These calculated values have been blurred a little, so none is exact.

The approximate HSE data give the binding energy (positive if they attract) (between neutral defects) for the sulfur–sulfur complex (SN–SN) in GaN as about -0.5 eV.
What does approximate HSE give for the binding energy (positive if they attract) (between neutral defects) of the scandium–carbon complex (ScSi–CSi) in 4H-SiC? about 0.88 eV.
The binding energy (positive if they attract) (between neutral defects) obtained with approximate HSE for the yttrium–titanium complex (YZr–TiHf) in ordered Hf₀.₅Zr₀.₅O₂ (Pc, #7, an ordered alloy) is about -0.11 eV.
For the gallium–arsenic complex (GaSi–AsSi) in 4H-SiC, approximate HSE gives the binding energy (positive if they attract) (between neutral defects) as 3.72 eV.
Our approximate HSE estimate of the binding energy (positive if they attract) (between neutral defects) for La on Hf's site next to interstitial Li in monoclinic HfO2 (P21/c) is 4.89 eV.
For reference, the approximate HSE binding energy (positive if they attract) (between neutral defects) for the hafnium–hafnium complex (HfZr–HfZr) in monoclinic ZrO₂ is about 0.2 eV.
The value we adopt for the approximate HSE binding energy (positive if they attract) (between neutral defects) of Li on Zn's site next to a vacancy of Ga in InGaZnO4 (P2/m, an ordered alloy) (remark: Li_Zn–v_Ga(0) can rearrange into a lower defect; Li_Zn–v_Ga can rearrange into a lower defect; the host may rearrange around v_Ga(0); v_Ga can rearrange into a lower defect) is 1.26 eV.
Approximate HSE binding energy (positive if they attract) (between neutral defects) for the tin–nitrogen complex (SnSi–NSi) in Si: about 0.47 eV.
For reference, the approximate HSE binding energy (positive if they attract) (between neutral defects) for the nitrogen–fluorine complex (NO–FO) in α-SnO (P4/nmm, #129) is 0.97 eV.
